* glassy Hf$_{26.4}$La$_{6.6}$Sc$_{1.7}$O$_{65.3}$: ML-r²SCAN with HSE06's shift (remark: a learned potential made the glass; this method failed a lab check) estimated band gap energy by the Tauc method 5.50 eV
* glassy Hf$_{16.6}$Al$_{11.6}$Si$_{7.1}$O$_{64.7}$: ML-r²SCAN with HSE06's shift (remark: a learned potential made the glass; this method failed a lab check) estimated band gap energy by the Tauc method 5.84 eV
* glassy Hf–Al–La–O–N (18.5 at.% Hf, 9.2 at.% Al, 9.2 at.% La, 59.9 at.% O and 3.2 at.% N): ML-r²SCAN with HSE06's shift (remark: a learned potential made the glass; this method failed a lab check) estimated band gap energy by the Tauc method 4.79 eV
* glassy Ta$_{22.2}$Y$_{4.9}$Si$_{3.3}$O$_{69.6}$: ML-r²SCAN with HSE06's shift (remark: a learned potential made the glass; this method failed a lab check) estimated band gap energy by the Tauc method 4.81 eV